Estimated by a model fitted to DFT

Compound & Functional & Remark & Result \\
\hline
P63/mmc Ti3Al(0001) on Fm-3m Na2Te(110) & surrogate r2SCAN+rVV10 & this method failed a lab check: work of separation & work of separation per unit area 1.14 J/m2 \\
cubic LuS (100) on top of tetragonal MoSi$_2$ (001) & surrogate r2SCAN+rVV10 & - & work of separation per unit area 2 J/m2 \\
hexagonal Nb$_2$GaC (10-10) on top of orthorhombic NiSi (001) & surrogate r2SCAN+rVV10 & - & work of separation per unit area 2.48 J/m2 \\
TiSi$_2$ (001) (Cmcm) on top of orthorhombic BaZnF$_4$ (010) & surrogate r2SCAN+rVV10 & this method failed a lab check: work of separation & work of separation per unit area 0.5 J/m2 \\
TaN (10-11) (P-6m2) on top of rhombohedral NaLuS$_2$ (0001) & surrogate r2SCAN+rVV10 & this method failed a lab check: work of separation & work of separation per unit area 0.65 J/m2 \\
hexagonal Zr$_5$Al$_3$C (10-10) on top of monoclinic NdS$_2$ (010) & surrogate r2SCAN+rVV10 & this method failed a lab check: work of separation & work of separation per unit area 2.09 J/m2 \\
cubic YIr$_2$ (110) on top of hexagonal NbB$_2$ (10-11) & surrogate r2SCAN+rVV10 & - & work of separation per unit area 3.82 J/m2 \\
orthorhombic perovskite KNbO$_3$ (010) on top of orthorhombic ZrGeTe$_4$ (010) & surrogate r2SCAN+rVV10 & - & work of separation per unit area 0.37 J/m2 \\
I41/amd Sn(101) on P-62m Pd2Ge(10-10) & surrogate r2SCAN+rVV10 & - & work of separation per unit area 2.22 J/m2 \\
cubic TaN (100) on top of cubic Co$_2$MnSi (110) & surrogate r2SCAN+rVV10 & - & work of separation per unit area 3.07 J/m2 \\
cubic ScPdSb (110) on top of cubic CdTe (100) & surrogate r2SCAN+rVV10 & - & work of separation per unit area 1.07 J/m2 \\
I4/mmm Pr2O2Te(101) on I41/a HfGeO4(112) & surrogate r2SCAN+rVV10 & - & work of separation per unit area 1.18 J/m2 \\
tetragonal Cu$_2$CdSiTe$_4$ (001) on top of cubic KCl (100) & surrogate r2SCAN+rVV10 & - & work of separation per unit area 0.26 J/m2 \\
cubic ErSb (100) on top of hexagonal WC (10-10) & surrogate r2SCAN+rVV10 & - & work of separation per unit area 2.08 J/m2 \\
Tl(0001) on RuO2(101) (rutile structure) & surrogate r2SCAN+rVV10 & this method has passed no lab check, and failed one on pairs that react & interface separation energy 1.05 J/m2 \\
Pnma Cr3C2(001) on R32 Ni3S2(10-11) & surrogate r2SCAN+rVV10 & - & work of separation per unit area 3.3 J/m2 \\
orthorhombic Si$_2$N$_2$O (110) on top of rhombohedral IrF$_3$ (01-12) & surrogate r2SCAN+rVV10 & - & work of separation per unit area 2.26 J/m2 \\
scheelite-type SrZnF$_4$ (101) on top of cubic Si (100) & surrogate r2SCAN+rVV10 & - & work of separation per unit area 1.35 J/m2 \\
fcc Cu (100) on top of rhombohedral NdAlO$_3$ (01-12) & surrogate r2SCAN+rVV10 & this method failed a lab check: work of separation & work of separation per unit area 1.09 J/m2 \\
La(001) on C(0001) (graphite structure) & surrogate r2SCAN+rVV10 & this method failed its lab check & interface separation energy 0.88 J/m2 \\
trigonal Sm$_2$O$_2$S (0001) on top of B1 LuN (100) & surrogate r2SCAN+rVV10 & - & work of separation per unit area 1.27 J/m2 \\
Im-3m Nb(100) on Pnma IrSi(101) & surrogate r2SCAN+rVV10 & - & work of separation per unit area 4.34 J/m2 \\
orthorhombic CaSnO$_3$ (010) on top of tetragonal CaHI (001) & surrogate r2SCAN+rVV10 & - & work of separation per unit area 0.36 J/m2 \\
monoclinic HfTe$_3$ (001) on top of monoclinic NiPS$_3$ (001) & surrogate r2SCAN+rVV10 & this method failed a lab check: work of separation & work of separation per unit area 0.29 J/m2 \\